Rough figures, taken from calculations and perturbed at random

Formula	Case	Theory	Remark	Result
silicon	zinc atom occupying a silicon site paired with an extra, interstitial nickel atom	approximate HSE06	at or just beyond a band edge in HSE06	CBM-referenced depth of ε(-1/-2) -0.23 eV
polar orthorhombic HfO2	Zr substituting for Hf paired with an empty Hf lattice site at nearest-neighbour distance	approximate HSE06	Zr_Hf–v_Hf(-4) may not be converged; Zr_Hf–v_Hf can rearrange into a lower defect	ε(-2/-4) above the valence band maximum 1.5 eV